Machine-learning estimates, not calculations

surrogate r2SCAN meta-GGA gives interstitial manganese diffusion in monoclinic HfO2 [#14] (charge state 0) a migration barrier of 2.69 eV.